Estimates, from a fitted model

For each compound: ML-estimated static relative permittivity; ML-estimated bandgap [eV]; ML-estimated room-temperature thermal conductivity [W/(m K)]; ML-estimated highest phonon frequency [cm⁻¹]; ML-estimated volume per atom [Å³/atom]
SrGd2Si3O10 (P2_1/m): 10.3, 6.69, 2.05, 1035, 12.84
Rb3VSe4: 7.9, 1.83, 0.73, 368, 34.4
CdSiMoO5: 12.2, 1.80, 4.25, 1016, 11.85
SrZr0.59Ti0.41O3 (Pm-3m): 98, 3.51, 5.9, 742, 13.00
Er2CdFe4O10: 20.5, 1.72, 3.71, 698, 11.69
Ca0.7Ba0.3MnO3: 37.4, 1.86, 2.30, 694, 11.38
Mg0.69Ga2.31O4 (Fd-3m): 10.1, 5.19, 9.6, 738, 10.23
CaAl0.16Co0.92Si1.632Ge0.288O6: 8.8, 3.76, 2.99, 1050, 11.32
Ba2LuNbNd0.0162La0.0018S6.036: 37.0, 1.45, 0.94, 429, 24.6
Rb2Gd11TaO20: 17.5, 4.97, 2.03, 681, 15.41
CuAl0.62Ga1.38O4: 10.8, 2.65, 5.5, 757, 10.00
TaLiSe2O7 (Cmcm): 22.5, 4.39, 1.78, 964, 13.37
Sr2TbNb0.25Ta0.75Y0.018O6.04 (I4/m): 27.3, 4.17, 2.16, 814, 14.25
Rb2HgSe2(H2O)2: 8.9, 2.33, 0.77, 2273, 19.31
PbZr0.21Ti0.79O3: 133, 3.77, 1.63, 783, 13.15
CsCaI2Br: 7.3, 5.52, 0.57, 192, 41.8
Ba2In0.98Ga0.02NbLa0.036O6.054 (Fm-3m): 30.0, 3.68, 3.34, 796, 14.26
EuB0.01S0.99O3: 10.1, 2.70, 3.54, 895, 13.40
Gd2MnCuO6 (P21/c): 19.3, 1.24, 2.56, 636, 11.29
Mg2NiTe1.4Ge0.6O7: 10.0, 3.85, 1.78, 831, 12.34
Ni0.96Pd0.04CdO3: 16.4, 1.25, 4.63, 649, 10.67
La2MnSnO6: 20.4, 2.47, 3.01, 644, 13.42
PdCl: 8.2, 1.51, 5.7, 324, 20.4
Sr4OF6: 8.0, 8.49, 2.70, 405, 16.37